Estimates, from a fitted model

Table. ML-estimated bulk modulus [GPa].
Ce₅Sb₃, 56
CeNb₅O₁₄, 173
Ga₁.₉₄V₀.₀₆Fe₂Bi₂O₉, 95
Al₀.₇B₀.₃Sb, 68
K₂.₉₇Cs₀.₀₃GdSi₂O₇, 70
Li₂NdO₃, 96
PbTiS₄, 38.4
Ba₃Mn₄CuSn₄, 42.5